Surrogate-model predictions

Calculations on the O_Ge-Clᵢ associate in hexagonal germanium dioxide with surrogate hybrid DFT (HSE06) yield a binding energy (positive if they attract) (O_Ge(0) + Cl_i(+1) → O_Ge–Cl_i(+1)) of 2.22 eV.
Calculations on Cl on O's site next to interstitial K in Cu2O (Pn-3m) with estimated hybrid DFT (HSE06) yield a binding energy (positive if they attract) (between neutral defects) of 1.54 eV.